Compound; Symmetry; Functional; Rms Fermi velocity [×10⁵ m/s]
Sc4Pt7Ga6; Im-3m; ML-DFT-r2SCAN; 4.29
rhombohedral La4Pd3In; #166; ML-DFT-r2SCAN; 4.02